## OsAsS in P21/c, (11-1) surface
ML-r2SCAN+rVV10 results
ionization energy: 5.1 eV

## Al4CdAs4Se in #8, (010) surface plane
ML-r2SCAN meta-GGA results
ionization energy: 5.7 eV

## InRbTe in #62, (013) surface plane
ML-r2SCAN+rVV10 results
ionization energy: 3.5 eV

## SrMnC2O6 in #148, (01-12) surface plane
ML-r2SCAN meta-GGA results
ionization energy: 5.5 eV

## In2SeS4 in P42/mcm, (001) surface
ML-r2SCAN meta-GGA results
ionization energy: 5.9 eV

## Zn2BiP in I-42d, (110) surface
ML-r2SCAN meta-GGA results
ionization energy: 4.6 eV

## TiO2 in P212121, (001) surface
ML-r2SCAN meta-GGA results
ionization energy: 7.9 eV

## K4MgBi2 in Pbca, (111) surface
ML-r2SCAN meta-GGA results
ionization energy: 2.4 eV

## Na2Ge2Pb3Se4S5 in #2, (012) surface plane
ML-r2SCAN+rVV10 results
ionization energy: 5.3 eV

## SrCaSn in Pnma, (101) surface
ML-r2SCAN meta-GGA results
ionization energy: 2.9 eV

## NdYGaFeO6 in P-1, (011) surface
ML-r2SCAN meta-GGA results
remark: 4f levels left out
ionization energy: 5.1 eV

## VSnMg3N5 in #4, (10-2) surface plane
ML-r2SCAN meta-GGA results
ionization energy: 4.6 eV

## GaKI4 in #14, (011) surface plane
ML-r2SCAN+rVV10 results
ionization energy: 6.5 eV

## VNb3O10 in #15, (112) surface plane
ML-r2SCAN meta-GGA results
ionization energy: 7.7 eV

## AgMg2GaS4 in Pmn21, (110) surface
ML-r2SCAN+rVV10 results
ionization energy: 6.2 eV

## Sb2MnTe4 in #166, (0001) surface plane
ML-r2SCAN+rVV10 results
ionization energy: 4.9 eV